Surrogate-model predictions

estimated HSE06 gives the Ti_Hf substitutional defect in the first coordination shell of Be occupying one Hf site in monoclinic HfO2 an equilibrium binding energy at the host's own trapped hole's level of 0.26 eV.